{"formula": "In0.4375Ga0.5625As0.625P0.375/In0.3125Al0.25Ga0.4375P, strained to GaAs (001)", "xc": "ML-HSE06 + spin-orbit coupling", "remark": "this method failed a lab check", "valence-band edge of In0.4375Ga0.5625As0.625P0.375 above that of In0.3125Al0.25Ga0.4375P [eV]": 0.50}